Crystal  Space group  Functional  Result
MgZrAs2Se6  R3, #146  ML-r²SCAN+rVV10  cohesive energy 3.8 eV/atom
CrS2  P6_3/mmc, #194  ML-r²SCAN+rVV10  electron mass (in the ab plane) 3 m_e
MgZnRu2S6  P63mc  ML-r2SCAN meta-GGA  magnon bandwidth 185 meV
Tl2PuTa3O12  R-3m, #166  ML-r2SCAN meta-GGA  volume 16 Å³/atom
La9In3N2  P-3m1, #164  ML-r2SCAN meta-GGA  vibrational free energy (298 K) -58 meV/atom
Sr2Mg3Al14In3Ag12  P-4m2, #115  ML-r2SCAN meta-GGA  daylight through a 10 nm film 21 %
Ti7CrAl24  P4/mmm, #123  ML-r2SCAN meta-GGA  least unscreened plasma energy over polarisations 3.2 eV
TeS2  P21  ML-r²SCAN+rVV10  vibrational free energy (600 K) -174 meV/atom